Estimates, from a fitted model

Columns: ML-estimated elastic stiffness constant C11 [GPa]; ML-estimated thermal conductivity [W/(m K)]; ML-estimated volume modulus [GPa]; ML-estimated hardness [GPa]; ML-estimated formation enthalpy [eV/atom]
F6Na3Tl is 68 2.08 40.6 1.2 -2.57
V0.2Ti0.8 [Im-3m] is 132 14.8 103 2.4 0.01
Ru0.94Pt0.06I3 [P63/mcm, hexagonal] is 28.2 0.90 16.4 1.4 -0.22
N0.4C0.6 is 63 32.9 24.4 8.0 0.41
Pt0.28Rh0.72 is 405 119 273 1.0 -0.02
In23Li54Mn23 is 51 13.2 35.8 1.6 -0.16
SbTe13 is 40.5 1.35 23.3 0.72 0.01
Co3O8Sr2Y is 235 2.93 136 9 -2.33